Note: every value here is a machine-learned estimate of the named method's result; none was calculated or measured. Some random noise has been added.

Surrogate r2SCAN meta-GGA puts the relaxed work of separation (cost per unit area of detaching the film, with the impurity on the more favourable face) for Ir (111)/fluorite-type CeO2 (111) with carbon at 9.0 atoms per nm² between film and substrate (remark: not checked against measurements) at about 1.3 J m-2.
Modelling an interface between HfH2 and Si (111) containing the Fe_i defect (remark: an idealized interface) with surrogate r2SCAN meta-GGA, one finds that the segregation energy (final minus initial energy as the dopant leaves the semiconductor interior for the best interface site) is about -1.57 eV.
Surrogate HSE06 hybrid DFT | one tantalum atom in an interstitial position trapped by a vacancy decorated with four B on adjacent substitutional sites in Si-I | interstitial binding energy (relative to the existing neutral cluster and a distant neutral interstitial, positive if bound) | 4.3 eV
At the surrogate r2SCAN meta-GGA level, the impurity-modified work of separation for fluorite-type CoSi2 (111) covered first with oxygen impurities at 2.3e14 cm⁻² and then with Ag (111) (remark: not checked against measurements) is 1.1 J m-2.
